formula; symmetry; theory; predicted VBM–CBM gap [eV]
Cs2Hf2O5; C2/m, No. 12; ML-G0W0 with spin-orbit coupling; 6.20
Mn11ZrSi24; P1, No. 1; ML-HSE06; 0.17